Neural-network predictions for materials that may not exist:

ML-r2SCAN gives amorphous Si85Y15 oxynitride with 5% N (remark: a learned potential made the glass) a formation energy E_f of -2.91 eV atom⁻¹.

ML-r2SCAN+D3 gives non-crystalline S₅₄Sb₃₇Se₉ (remark: a learned potential made the glass) a formation energy E_f of -0.21 eV atom⁻¹.

ML-r2SCAN+D3 gives non-crystalline Ga₆Ge₄₀Se₅₄ (remark: a learned potential made the glass) a formation energy E_f of -0.20 eV atom⁻¹.

ML-r2SCAN+D3 gives non-crystalline Ge₄Sb₁₆Te₈₀ (remark: a learned potential made the glass) a formation energy E_f of 0.06 eV atom⁻¹.

ML-r2SCAN+D3 gives non-crystalline As₂₃Te₇₇ (remark: a learned potential made the glass) a formation energy E_f of 0.12 eV atom⁻¹.

ML-r2SCAN+D3 predicts that non-crystalline As₃₄Se₁₄Si₁₉Te₃₃ (remark: a learned potential made the glass) has a formation energy E_f of 0.00 eV atom⁻¹.

ML-r2SCAN predicts that non-crystalline La₀.₄₇Si₀.₂₉Al₀.₂₄OxNy (N/(N+O) = 0.14) (remark: a learned potential made the glass) has a formation energy E_f of -3.09 eV atom⁻¹.

ML-r2SCAN gives amorphous Si62La38 oxide (remark: a learned potential made the glass) a formation energy E_f of -3.25 eV atom⁻¹.

ML-r2SCAN+D3 gives non-crystalline Se₁₅Si₁₄Te₇₁ (remark: a learned potential made the glass) a formation energy E_f of 0.00 eV atom⁻¹.

ML-r2SCAN+D3 gives non-crystalline As₅Ga₁₆Ge₅₁S₂₈ (remark: a learned potential made the glass) a formation energy E_f of -0.21 eV atom⁻¹.

ML-r2SCAN predicts that non-crystalline Si₀.₈₄Al₀.₁₃Y₀.₀₃OxNy (N/(N+O) = 0.3) (remark: a learned potential made the glass) has a formation energy E_f of -2.31 eV atom⁻¹.

ML-r2SCAN gives non-crystalline Al₀.₆₉Sr₀.₁₅Si₀.₁₆O₁.₅₀₅ (remark: a learned potential made the glass) a formation energy E_f of -3.15 eV atom⁻¹.

ML-r2SCAN gives amorphous SrO/Ta2O5-doped SiO2 (5.2 mol% SrO and 4.7 mol% Ta2O5) (remark: a learned potential made the glass) a formation energy E_f of -2.94 eV atom⁻¹.

ML-r2SCAN+D3 gives non-crystalline Ga₁₉Sb₃Se₆₄Si₁₄ (remark: a learned potential made the glass) a formation energy E_f of -0.44 eV atom⁻¹.

ML-r2SCAN predicts that amorphous Al40Sr31Se29 oxide (remark: a learned potential made the glass) has a formation energy E_f of -2.70 eV atom⁻¹.

ML-r2SCAN gives non-crystalline Si₀.₄₆La₀.₄Sr₀.₁₄OxNy (N/(N+O) = 0.32) (remark: a learned potential made the glass) a formation energy E_f of -2.69 eV atom⁻¹.

ML-r2SCAN predicts that amorphous Ti60Si40 oxynitride with 35% N (remark: a learned potential made the glass) has a formation energy E_f of -2.22 eV atom⁻¹.

ML-r2SCAN+D3 gives non-crystalline Sb₁₁Si₅Te₈₄ (remark: a learned potential made the glass) a formation energy E_f of 0.08 eV atom⁻¹.

ML-r2SCAN predicts that non-crystalline Si₀.₆₇Al₀.₃₃OxNy (N/(N+O) = 0.39) (remark: a learned potential made the glass) has a formation energy E_f of -2.16 eV atom⁻¹.

ML-r2SCAN gives amorphous Si84Sr16 oxide (remark: a learned potential made the glass) a formation energy E_f of -2.98 eV atom⁻¹.

ML-r2SCAN+D3 gives non-crystalline Ge₂₄Sb₂₅Se₅₁ (remark: a learned potential made the glass) a formation energy E_f of -0.12 eV atom⁻¹.

ML-r2SCAN+D3 predicts that non-crystalline Ge₄S₅Sb₄₇Se₄₄ (remark: a learned potential made the glass) has a formation energy E_f of -0.12 eV atom⁻¹.

ML-r2SCAN+D3 predicts that amorphous Ge40As21Se26S13 (remark: a learned potential made the glass) has a formation energy E_f of -0.06 eV atom⁻¹.

ML-r2SCAN predicts that non-crystalline Mg₀.₆Si₀.₄OxNy (N/(N+O) = 0.39) (remark: a learned potential made the glass) has a formation energy E_f of -2.15 eV atom⁻¹.

ML-r2SCAN+D3 predicts that non-crystalline S₇₀Si₁₇Te₁₃ (remark: a learned potential made the glass) has a formation energy E_f of -0.27 eV atom⁻¹.

ML-r2SCAN predicts that non-crystalline Mg₀.₅₄Al₀.₃₆Si₀.₀₈Ta₀.₀₂O₁.₂₉ (remark: a learned potential made the glass) has a formation energy E_f of -2.96 eV atom⁻¹.

ML-r2SCAN gives non-crystalline Si₀.₆₆Sc₀.₂₄Ta₀.₁O₁.₉₃ (remark: a learned potential made the glass) a formation energy E_f of -3.07 eV atom⁻¹.

ML-r2SCAN predicts that non-crystalline Sc₀.₆₃Si₀.₃₃Y₀.₀₄O₁.₆₆₅ (remark: a learned potential made the glass) has a formation energy E_f of -3.40 eV atom⁻¹.

ML-r2SCAN predicts that amorphous Y45Ge32La23 oxide (remark: a learned potential made the glass) has a formation energy E_f of -3.19 eV atom⁻¹.

ML-r2SCAN predicts that amorphous Ge78Al22 oxide (remark: a learned potential made the glass) has a formation energy E_f of -2.30 eV atom⁻¹.

ML-r2SCAN gives amorphous As63Y37 oxide (remark: a learned potential made the glass) a formation energy E_f of -2.55 eV atom⁻¹.

ML-r2SCAN+D3 gives non-crystalline S₁₀Se₃₃Si₂₃Te₃₄ (remark: a learned potential made the glass) a formation energy E_f of -0.21 eV atom⁻¹.